According to ML-RPBE, the (001) surface of Ta2FeAl (P4/mmm) has a H adsorption energy (RPBE) of -0.63 eV.
According to an ML model of the study of adsorption in HSE06+D4 (starting from r²SCAN's structures), the (110) surface of CaYAuGa (P4mm) has a hydrogen adsorption energy E_ads at the HSE06-D4 level of -0.71 eV.
At the ML model of the study of adsorption in HSE06+D4 (starting from r²SCAN's structures) level, the (1 3 0) surface plane of InZr4N6 (Cmcm) shows a fluorine adsorption energy E_ads at the HSE06-D4 level of -1.91 eV.
According to ML-RPBE, the (120) surface of Y2Al2Ga3Bi3Pd2 (Pmmm) has a CH3 adsorption energy using the revised PBE functional of Hammer, Hansen and Nørskov of 0.59 eV.
According to an ML model of the study of adsorption in HSE06 (starting from r²SCAN's structures), the (1 0 0) surface plane of Sr6InBi11 (Cm) has a DFT-HSE06 adsorption energy of atomic hydrogen of 0.17 eV.
At the ML-BEEF-vdW, on RPBE's structures level, the (0 0 1) surface plane of BaAg6Sn4 (I4/mmm) shows a BEEF-vdW hydrogen adsorption energy E_ads of 0.24 eV.
According to an ML model of the study of adsorption in HSE06+D4 (starting from r²SCAN's structures), the (0001) surface plane of Be2AlC (P6_3/mmc) has a fluorine adsorption energy E_ads at the HSE06-D4 level of -2.37 eV.
According to an ML model of the study of adsorption in HSE06+D4 (starting from r²SCAN's structures), the (1 1 2) surface plane of CeAgAs2 (P4/nmm) has an oxygen adsorption energy E_ads at the HSE06-D4 level of -0.69 eV.
At the ML-RPBE level, the (0001) surface of Ca3CuNi8 (R3m) shows a COOH adsorption energy using the revised PBE functional of Hammer, Hansen and Nørskov of -1.75 eV.
At the ML-RPBE level, the (2 1 0) surface plane of Co4InO8 (F-43m) shows a C adsorption energy (RPBE) of 3.00 eV.
At the ML-RPBE level, the (10-11) surface plane of MnCo12Al (R-3) shows a S adsorption energy (RPBE) of -1.99 eV.
At the ML-BEEF-vdW, on RPBE's structures level, the (1 1 0) surface plane of MgSnP2 (I-42d) shows a BEEF-vdW hydrogen adsorption energy E_ads of -0.29 eV.
At the ML model of the study of adsorption in HSE06 (starting from r²SCAN's structures) level, the (100) surface of HfO2 (P42/mnm) shows a HSE06 adsorption energy of NH3 of -1.15 eV.
According to ML-RPBE, the (0 0 1) surface plane of Sc6Mo5N12O2 (I4/mmm) has a H adsorption energy (RPBE) of -0.33 eV.
According to ML-r²SCAN, the (1 1 2) surface plane of ordered InAs0.5P0.5 (P-4m2) has a DFT-r2SCAN adsorption energy of atomic hydrogen of 0.26 eV.
According to an ML model of the study of adsorption in HSE06+D4 (starting from r²SCAN+rVV10's structures), the (10-11) surface plane of Ni2ZrSn (P6_3/mmc) has an oxygen adsorption energy E_ads at the HSE06-D4 level of -1.79 eV.
According to ML-r²SCAN, the (0 1 2) surface plane of FeCo3B4 (Pm) has a DFT-r2SCAN adsorption energy of atomic oxygen of -0.76 eV.
At the ML model of the study of adsorption in HSE06+D4 (starting from r²SCAN's structures) level, the (001) surface of Gd6C3Cl5 (C2/m) shows a sulfur adsorption energy E_ads at the HSE06-D4 level of -1.36 eV.
According to ML-r²SCAN, the (001) surface of TaRh15Au4 (P4/mmm) has a H2O adsorption energy (r2SCAN) of -0.34 eV.
According to an ML model of the study of adsorption in HSE06+D4 (starting from r²SCAN's structures), the (1 1 1) surface plane of Mg3Ca (Pm-3m) has an energy of adsorption of CO from the D4-corrected HSE06 hybrid functional of -1.03 eV.
According to ML-RPBE, the (1 0 3) surface plane of Sr2MgAu7 (P-4m2) has a C adsorption energy (RPBE) of 4.06 eV.
According to ML-r²SCAN, the (1 1 0) surface plane of LiZnNbO4 (P4_322) has a DFT-r2SCAN adsorption energy of atomic oxygen of 3.01 eV.
According to an ML model of the study of adsorption in HSE06 (starting from r²SCAN's structures), the (0 1 3) surface plane of ZrAl2 (Pnma) has a HSE06 adsorption energy of OH of -1.66 eV.
According to ML-RPBE, the (0 1 1) surface plane of Pd6Ag5Zn (Amm2) has a H adsorption energy (RPBE) of -0.29 eV.
At the ML-RPBE level, the (10-12) surface of LaNiAgSn3 (P-3m1) shows a H adsorption energy (RPBE) of -0.09 eV.
At the ML-RPBE level, the (01-12) surface plane of Fe3Mg3In2O2 (R-3m) shows an O adsorption energy (RPBE) of -0.60 eV.
At the ML-RPBE level, the (001) surface of HoMo2Si2N (P4/mmm) shows an O adsorption energy (RPBE) of -1.39 eV.
According to ML-r²SCAN, the (0001) surface plane of Hf2Al4C5 (R-3m) has a CO adsorption energy (r2SCAN) of -0.78 eV.
According to ML-BEEF-vdW, on RPBE's structures, the (1 1 1) surface plane of Ag2AlS3 (Imm2) has an E_ads of OOH (BEEF-vdW) of 3.59 eV.
According to an ML model of the study of adsorption in HSE06+D4 (starting from r²SCAN's structures), the (0 1 2) surface plane of Al4Pd3Cu (Pm) has a hydrogen adsorption energy E_ads at the HSE06-D4 level of -0.51 eV.
According to ML-r²SCAN, the (0 1 0) surface plane of ScSn2Ni3 (Cmmm) has a DFT-r2SCAN adsorption energy of atomic oxygen of -0.22 eV.
According to ML-RPBE, the (3 3 1) surface plane of CuTi2S4 (Fd-3m) has a N adsorption energy (RPBE) of 0.68 eV.